# Machine-learning estimates for known or invented materials (not simulated directly)

Q: What does ML-HSE06, on the structure from r2SCAN give for HfMgMnZnO6 (I-42m)?
A: The electronic permittivity is 4.72.

Q: What does ML-HSE06 give for GeSO4·H2O (P-1)?
A: The electronic permittivity is 2.71.

Q: What does ML-HSE06, on the structure from r2SCAN give for GdFe3O6 (P2_1/c)?
A: The electronic permittivity in HSE06 is 5.42.

Task: estimate the ML-r²SCAN result for ScMn4AlO11 (P-3m1).
Answer: electronic permittivity 6.01

Task: estimate the ML-HSE06 result for Ga2SbAsSe2 (P3m1).
Answer: electronic permittivity 8.6

Q: What does ML-r²SCAN give for Mg5O4F2 (Pnnm)?
A: The electronic permittivity by r2SCAN is 2.62.

Q: What does ML-HSE06 give for Ca2Lu3GaSi2O12 (I4_1/acd)?
A: The electronic permittivity is 3.31.

Q: What does ML-r²SCAN give for Ba7SiN6 (Pbcn)?
A: The electronic permittivity is 6.78.

Task: estimate the ML-HSE06 result for NaV3O7 (Pmn21).
Answer: electronic permittivity 3.86

Q: What does ML-HSE06 give for KNa2BeZn2P3 (P-1)?
A: The electronic permittivity is 6.62.

Task: estimate the ML-r²SCAN result for Sc3TaO7 (P-1).
Answer: electronic permittivity 4.74

Q: What does ML-r²SCAN give for BeGa2SnAs4 (I-42m)?
A: The electronic permittivity is 11.6.

Q: What does ML-r²SCAN give for VO(AsO4) (P-3)?
A: The electronic permittivity by r2SCAN is 4.42.

Q: What does ML-r²SCAN give for Mg3V4O13 (C2/c)?
A: The electronic permittivity is 3.69.

Task: estimate the ML-HSE06 result for HfV3O9 (P21/c).
Answer: electronic permittivity 3.89

Task: estimate the ML-r2SCANh result for PtZrO3 (R-3).
Answer: electronic permittivity 5.91

Q: What does ML-r2SCAN and PBEsol+U give for Cd2ZnS3 (Imm2)?
A: The electronic permittivity is 5.98.

Q: What does ML-HSE06 give for AgMgScF6 (P-31c)?
A: The electronic permittivity is 2.14.

Q: What does ML-r2SCAN and HSE06 give for Bi2ScAlO6 (P21/c)?
A: The electronic permittivity is 5.66.

Q: What does ML-r2SCAN+U and HSE06 give for MgCrTi(AsO4)3 (R3c)?
A: The electronic permittivity is 3.40.

Q: What does ML-HSE06 give for Na4ZnP2 (R-3m)?
A: The electronic permittivity is 4.88.

Q: What does ML-r²SCAN give for CsThAgPo3 (Cmcm)?
A: The electronic permittivity by r2SCAN is 7.94.

Q: What does ML-r²SCAN give for ScInAgICl4 (Cmmm)?
A: The electronic permittivity by r2SCAN is 4.34.

Q: What does ML-r²SCAN give for MgAg2Ge5Te6Se2 (P-1)?
A: The electronic permittivity by r2SCAN is 16.3.

Q: What does ML-HSE06 give for Li2In5Ga2CuF14 (I-4)?
A: The electronic permittivity is 3.39.

Q: What does ML-r²SCAN give for Ba2Zr3SiO10 (P2_1)?
A: The electronic permittivity by r2SCAN is 3.80.

Task: estimate the ML-HSE06, on the structure from r2SCAN+U result for LaGdCuTiO6 (P-1).
Answer: electronic permittivity 4.90

Task: estimate the ML-HSE06 result for Cs2Pb2Si2O7 (P-3m1).
Answer: electronic permittivity 3.16

Task: estimate the ML-HSE06 result for Gd2Si3GeCN6 (R3).
Answer: electronic permittivity 5.45

Q: What does ML-HSE06, on the structure from r2SCAN+rVV10 give for Ra2Bi2O5 (P2_1/c)?
A: The electronic permittivity in HSE06 is 4.68.

Task: estimate the ML-r²SCAN result for BaGd5Lu3Al6O22 (Cm).
Answer: electronic permittivity by r2SCAN 4.15

Q: What does ML-r2SCAN+U and HSE06 give for Al2Fe2CuCl2O5 (P-1)?
A: The electronic permittivity is 3.33.